Y3Ni12Sb (P4/mmm), (001) surface by an ML model of the study of adsorption in HSE06 (starting from r2SCAN's structures) → ΔE_ads(OH) at the HSE06 level -1.16 eV
RhScSrS4 (#14), (100) facet by ML-BEEF-vdW, on RPBE's structures → BEEF-vdW adsorption energy of CO -0.78 eV
Ga2HoNdO6 (#11), (011) facet by an ML model of the study of adsorption in HSE06+D4 (starting from r2SCAN's structures) → OH adsorption energy (HSE06+D4) 1.19 eV
SnAg2SiSeS3 (#8), (010) facet by an ML model of the study of adsorption in HSE06+D4 (starting from r2SCAN's structures) → CO adsorption energy (HSE06+D4) -0.49 eV
La3Ti5Sb3Pt9Au (#38), (001) facet by ML-RPBE → DFT-RPBE adsorption energy E_ads of S -1.43 eV
Ga2NaTe4 (#227), (100) facet by ML-RPBE → CO adsorption energy using the revised PBE functional of Hammer, Hansen and Nørskov -0.06 eV
HoSi4Al (#65), (110) facet by ML-RPBE → DFT-RPBE adsorption energy E_ads of C 2.48 eV
ordered Zr0.25Hf0.75N (#221), (100) facet by ML-DFT (r2SCAN) → r²SCAN adsorption energy of O -1.59 eV